Surrogate-model predictions

Within ML-HSE06, Nb on Hf's site next to interstitial Be in monoclinic HfO2 (P21/c) is found to have a binding energy (positive if they attract) (Nb_Hf(-1) + Be_i(0) → Nb_Hf–Be_i(-1)) of 0.35 eV.